Predictions of a model fitted to DFT (not simulated directly):

ordered Ba1.5Ca0.5TaPN5 (P-3m1, trigonal)
functional: ML-r²SCAN
valence-band hole effective mass: 1.36 m_0

C10H8GeN6O4S2 (P-1, triclinic)
functional: ML-r²SCAN+rVV10
valence-band hole effective mass: 6.6 m_0

Au2H7Sc7Se17Si (P21, monoclinic)
functional: ML-r²SCAN
valence-band hole effective mass: 1.97 m_0

F6Li2Nb2O3 (P3121, trigonal)
functional: ML-r²SCAN
valence-band hole effective mass: 7.3 m_0

Br5Cs3Mg (I4/mcm, tetragonal)
functional: ML-r²SCAN+rVV10
valence-band hole effective mass: 3.3 m_0

Cs2HgSe4Sn (C2/c, monoclinic)
functional: ML-r²SCAN+rVV10
valence-band hole effective mass: 1.65 m_0

K2Rb6Y6Hf5S23 (P1)
functional: ML-r²SCAN+rVV10
valence-band hole effective mass: 1.59 m_0

Hg3PuSe2Cl6 (C2/m)
functional: ML-r²SCAN+rVV10
valence-band hole effective mass: 2.43 m_0

K4Na2ZnF10 (C2/m)
functional: ML-r²SCAN
valence-band hole effective mass: 11.3 m_0

I6In2PbTl2 (C2/m, monoclinic)
functional: ML-r²SCAN+rVV10
valence-band hole effective mass: 0.54 m_0

AtBr6K2Na3 (P1, triclinic)
functional: ML-r²SCAN+rVV10
valence-band hole effective mass: 4.7 m_0

C8H7InF4O2Si (P-1, triclinic)
functional: ML-r²SCAN+rVV10
valence-band hole effective mass: 6.2 m_0